Neural-network predictions for possibly hypothetical materials (not simulated directly)

With ML-r2SCAN+rVV10, we obtain for RbAgNpTe₃ (space group Cmcm, #63) (remark: without LO-TO splitting) a highest optical phonon frequency at Γ of 164 1/cm. With ML-r2SCAN, we obtain for Ga2MnS4 (space group Fd-3m) (remark: without LO-TO splitting) a highest optical phonon frequency at Γ of 373 1/cm. Calculations on Ba₂CaTe₃ (space group Fddd, #70) with ML-r2SCAN+rVV10 (remark: without LO-TO splitting) yield a highest optical phonon frequency at Γ of 161 1/cm. Calculations on Be₃Zn₃Ge₆As₄N₈ (space group I4̄m2, #119) with ML-r2SCANh (remark: without LO-TO splitting) yield a highest optical phonon frequency at Γ of 866 1/cm. With ML-r2SCAN, we obtain for GeS₂F₁₂ (space group Pnnm, #58) (remark: without LO-TO splitting) a highest optical phonon frequency at Γ of 881 1/cm. Calculations on BaAlAsTe (space group R3m, #160) with ML-r2SCAN+rVV10 (remark: without LO-TO splitting) yield a highest optical phonon frequency at Γ of 353 1/cm. With ML-r2SCAN+rVV10, we obtain for Ge3RuO4F8 (space group R3) (remark: without LO-TO splitting) a highest optical phonon frequency at Γ of 886 1/cm. Calculations on Sr3Y3S4 (space group P-4m2) with ML-r2SCAN+rVV10 (remark: without LO-TO splitting) yield a highest optical phonon frequency at Γ of 284 1/cm. Calculations on Cr3Se4 (space group R-3m) with ML-r2SCAN+rVV10 (remark: without LO-TO splitting) yield a highest optical phonon frequency at Γ of 269 1/cm. Calculations on KZr₂IO₈ (space group P1, #1) with ML-HSE06 (remark: without LO-TO splitting) yield a highest optical phonon frequency at Γ of 860 1/cm. With ML-r2SCAN+U, we obtain for Ca2AcLaTa2Fe2O12 (space group Pmm2) (remark: without LO-TO splitting) a highest optical phonon frequency at Γ of 790 1/cm. Calculations on Mn₂B₃Ru₅O₁₅ (space group Fddd, #70) with ML-r2SCAN (remark: without LO-TO splitting) yield a highest optical phonon frequency at Γ of 1070 1/cm.